Machine-learning estimates, not calculations

estimated r2SCAN+rVV10 run on film of hexagonal Pm(0001) on MAX-phase Zr2InN(0001) finished: W_sep = 2.72 J/m²
estimated r2SCAN+rVV10 run on film of tetragonal ZrH2(112) on hexagonal Re(10-11) finished: W_sep = 3.65 J/m²
estimated r2SCAN+rVV10 run on film of cubic Pd3Sn(111) on wurtzite-derived Zn2PN3(100) (remark: this method failed a lab check: work of separation) finished: W_sep = 1.43 J/m²
estimated r2SCAN+rVV10 run on film of cubic ScAl3(100) on orthorhombic OsP2(101) (remark: this method failed a lab check: work of separation) finished: W_sep = 3.33 J/m²
estimated r2SCAN+rVV10 run on film of hexagonal MgB2(10-10) on CaFe2O4-type SrY2O4(001) (remark: this method failed a lab check: work of separation) finished: W_sep = 1.98 J/m²
estimated r2SCAN+rVV10 run on film of cubic CoSi(111) on hexagonal GaN(0001)A (remark: this method failed a lab check: work of separation) finished: W_sep = 4.27 J/m²
estimated r2SCAN+rVV10 run on film of cubic CuCl(110) on chalcopyrite CaGeN2(110) finished: W_sep = 0.93 J/m²
estimated r2SCAN+rVV10 run on film of hexagonal Nb3Se4(10-10) on cubic LaTe(100) finished: W_sep = 1.03 J/m²